According to ML-r2SCAN, SrTiYCa2 [Cmmm] has a resistivity–mean free path product (ρλ) of 40.9 ×10⁻¹⁶ Ω m².
According to ML-r2SCAN, Ca2Al2Zn3 [C2/m] has a resistivity–mean free path product (ρλ) of 16.1 ×10⁻¹⁶ Ω m².
At the ML-r2SCAN level, Y4MgZn9Fe2Si27 [P21/m] shows a resistivity–mean free path product (ρλ) of 53.9 ×10⁻¹⁶ Ω m².
According to ML-r2SCAN, Ba4GaSb [Pnma] has a resistivity–mean free path product (ρλ) of 353 ×10⁻¹⁶ Ω m².
At the ML-r2SCAN level, LaNi2Ge2 [P4/nmm] shows a resistivity–mean free path product (ρλ) of 12.2 ×10⁻¹⁶ Ω m².
According to ML-r2SCAN, V5Pd4Rh [P4/mmm] has a resistivity–mean free path product (ρλ) of 11.1 ×10⁻¹⁶ Ω m².
According to ML-r2SCAN, YSb2O4Se [P4/mmm] has a resistivity–mean free path product (ρλ) of 40.7 ×10⁻¹⁶ Ω m².
At the ML-r2SCAN level, Sr3Rh2Zn9 [Immm] shows a resistivity–mean free path product (ρλ) of 18.5 ×10⁻¹⁶ Ω m².